Calculated results with some random noise added

| Crystal | Symmetry | Case | Theory | Result |
|---|---|---|---|---|
| diamond-cubic Ge | Fd-3m | nearest-neighbor pair of Sn on the Ge site and a S atom occupying a Ge site | approximate HSE06 | binding energy when E_F lies at the conduction band's bottom -0.34 eV |
| LiTaO3 | - | Mn atom at an interstitial site carrying total charge +2, rhombohedral, unpaired electrons: 5 | approximate HSE06 | migration barrier (in all three dimensions) 2.6 eV |